Properties predicted by machine learning for known or invented materials (not first-principles results).

Hf3TiV9C10 (F-43m) / ML-GGA-PBEsol / resistivity ρ at 300 K: 53 micro-ohm cm
OsB2 on InP(110) / ML-r2SCAN with HSE06 band edges (remark: this method failed a lab check) / n-type Schottky barrier height: 0.16 eV
AlAs0.875P0.125/AlP0.875Sb0.125 interface (substrate: InAs(001)) / ML-HSE06 + SOC (remark: this method failed a lab check) / electron barrier from AlAs0.875P0.125 into AlP0.875Sb0.125: -0.22 eV
In0.625Al0.375As/Al0.75Ga0.25As0.375Sb0.625 interface (substrate: GaAs(110)) / ML-HSE06 + SOC (remark: this method failed a lab check) / electron barrier from In0.625Al0.375As into Al0.75Ga0.25As0.375Sb0.625: 0.14 eV
BiSbS3 (Pnma) / ML-HSE06 hybrid DFT / high-frequency dielectric constant ε_∞: 10.4
ordered Ta0.25Nb0.75LaO4 (P-4m2), temperature: 300 / ML-r2SCAN meta-GGA / isotopically pure average lattice thermal conductivity at 300 K (r2SCAN, BTE): 2.71 W/m·K
Ag2IrF6 (P-3m1) / ML-r2SCAN meta-GGA (remark: without LO-TO splitting) / highest phonon wavenumber at q = 0 (without LO–TO splitting): 577 cm^-1
NiSi (111) [Pnma] on a C (100) [Fd-3m] substrate / ML-r2SCAN+rVV10 (remark: this method failed a lab check) / interfacial work of separation: 4.02 J/m²